Calculated results with some random noise added

We ran approximate HSE06 on Si on Hf's site next to Zr on Hf's site in monoclinic HfO2 in P21/c and found that its binding energy (positive if they attract) (Fermi level at the host's own trapped hole's level) is 0.01 eV.